VAsO5 [C2/c], at 300 K
functional: ML-r²SCAN
lattice contribution to thermal conductivity in the isotopically pure limit: 4.8 W/(m K)

BaGeWO6 [P312]
functional: ML-r²SCAN
predicted Eg: 2.81 eV

Al(001)/LaAlO₃(11−20) interface
functional: ML-r²SCAN+rVV10
remark: this method failed a lab check
reversible work per unit area to separate the interface into two free surfaces: 1.26 J m-2

ScSb on AlN(0001)
functional: ML-r²SCAN
interfacial energy: 1.48 J m-2

Zr₂Ru [P3m1]
functional: ML-r²SCAN
enthalpy of formation: -0.40 eV atom⁻¹

In0.5625Al0.4375As0.4375Sb0.5625/ZnTe on ZnTe(001)
functional: ML-HSE06+SOC
remark: this method failed a lab check
electron barrier from the first layer into the second layer: 0.71 eV

C₁₅H₁₅Cl₂Cu₂N₃O₃ [P-1]
functional: ML-r²SCAN+rVV10
shear modulus: 6.7 GPa

Ti₃Au contact to GaAs(001)
functional: ML-r²SCAN
interfacial energy: 0.05 J m-2